Surrogate-model predictions

compound	functional	remark	work of separation [J m-2]
film of SrTl(111) on Cr$_2$AlC(0001)	ML-predicted r²SCAN+rVV10	-	2.39
film of Hf(0001) on AlWO$_4$(20-1)	ML-predicted r²SCAN+rVV10	this method failed a lab check: work of separation	3.22
film of LuPO$_4$(100) on YPO$_4$(100)	ML-predicted r²SCAN+rVV10	-	1.96
film of Na(100) on WTe$_2$(001)	ML-predicted r²SCAN+rVV10	-	0.72
film of Ca$_4$P$_2$O(001) on BaHCl(001)	ML-predicted r²SCAN+rVV10	-	0.74
P4/mmm NbIr(100) on P21/c As2Se3(010)	ML-predicted r²SCAN+rVV10	this method failed a lab check: work of separation	2.65
Fm-3m Th(111) on Pnma PtSi(100)	ML-predicted r²SCAN+rVV10	-	3.68
film of bcc W(110) on Cu$_3$NbSe$_4$(100)	ML-predicted r²SCAN+rVV10	this method failed a lab check: work of separation	1.77
Fm-3m MgO(100) on Cmce Bi2TeO6(110)	ML-predicted r²SCAN+rVV10	-	0.88
Cmcm YSi(010) on P-1 HfZrO4(110) [baddeleyite (110)]	ML-predicted r²SCAN+rVV10	this method failed a lab check: work of separation	1.39
film of TiGe$_2$(001) on Sb$_2$Te$_3$(0001)	ML-predicted r²SCAN+rVV10	this method failed a lab check: work of separation	0.72
film of RuAl$_2$(101) on LaCuOSe(101)	ML-predicted r²SCAN+rVV10	-	1.45
film of Bi(01-12) on ScAlN$_2$(100) [wurtzite (11-20)]	ML-predicted r²SCAN+rVV10	this method failed a lab check: work of separation	0.78
film of Ti$_3$SiC$_2$(0001) on NdTe(100)	ML-predicted r²SCAN+rVV10	-	2.14
film of bcc W(110) on LiTl(111)	ML-predicted r²SCAN+rVV10	-	2.42
Fm-3m BaS(100) on Fm-3m Rb2S(110)	ML-predicted r²SCAN+rVV10	-	0.38
I4/mcm Mo2B(001) on Fm-3m TbAs(100)	ML-predicted r²SCAN+rVV10	-	2.78
Re(0001) on B-ended Mo2B(001) (CuAl2 structure)	ML-predicted r²SCAN+rVV10	this method has passed no lab check, and failed one on pairs that react	5.42
film of Ti$_2$O(0001) on SiTe$_2$(10-10)	ML-predicted r²SCAN+rVV10	-	2.97
Zr(0001)–α-cristobalite-structured SiO$_2$(111) interface	ML-predicted r²SCAN+rVV10	this method failed a lab check: a work of adhesion's change between two substrates	2.22
R-3 SbI3(10-11) on P-421m AgYTe2(001)	ML-predicted r²SCAN+rVV10	-	0.32
film of K$_3$AuO(100) on Cr$_2$O$_3$(01-12)	ML-predicted r²SCAN+rVV10	-	0.82
film of InAs(110) on AgInSe$_2$(110)	ML-predicted r²SCAN+rVV10	-	1.1
film of Pd$_2$Ge(10-10) on MgCu$_2$(100)	ML-predicted r²SCAN+rVV10	-	2.85
Im-3m Mo(111) on R-3m MoB2(10-14)	ML-predicted r²SCAN+rVV10	-	4.04
Fm-3m Na2Se(111) on Fd-3m CoAl2O4(100)	ML-predicted r²SCAN+rVV10	-	0.92
film of Ca(111) on PtAl(100)	ML-predicted r²SCAN+rVV10	-	2.38
film of hexagonal La(0001) on RbN$_3$(001)	ML-predicted r²SCAN+rVV10	this method failed a lab check: work of separation	0.92
film of NiSi$_2$(110) on RuO$_2$(110)	ML-predicted r²SCAN+rVV10	-	2.43
P4/mmm PdHg(110) on Pm-3m ScRh3(110)	ML-predicted r²SCAN+rVV10	-	2.75
film of Pd$_4$S(110) on FePt(001)	ML-predicted r²SCAN+rVV10	-	4.14
Pnma SrSnO3(101) on I41/a BaMoO4(001)	ML-predicted r²SCAN+rVV10	-	1.28